{"formula": "tungsten(110)–tungsten trioxide (010) interface", "xc": "ML-r²SCAN+rVV10 with HSE06 band edges", "electron barrier [eV]": -0.15}
{"formula": "cadmium(0001)–corundum-type alumina(0001) interface", "xc": "ML-r²SCAN+rVV10 with HSE06 band edges", "electron barrier [eV]": 4.86}
{"formula": "Cr(110) on Sc2Si2O7(111) (thortveitite structure)", "xc": "ML-r²SCAN+rVV10 with HSE06 band edges", "electron barrier [eV]": 1.83}
{"formula": "thallium(0001)–lithium oxide (110) interface", "xc": "ML-r²SCAN+rVV10 with HSE06 band edges", "electron barrier [eV]": 3.53}
{"formula": "tin(100)–lanthanum gallate (120) interface", "xc": "ML-r²SCAN+rVV10 with HSE06 band edges", "electron barrier [eV]": 2.04}
{"formula": "niobium(110)–bismuth oxychloride (001) interface", "xc": "ML-r²SCAN+rVV10 with HSE06 band edges", "electron barrier [eV]": -0.09}
{"formula": "AgMg(110) on LiYF4(112) (scheelite structure)", "xc": "ML-r²SCAN+rVV10 with HSE06 band edges", "electron barrier [eV]": 3.00}
{"formula": "gold(111)–calcium stannate (001) interface", "xc": "ML-r²SCAN+rVV10 with HSE06 band edges", "electron barrier [eV]": 1.32}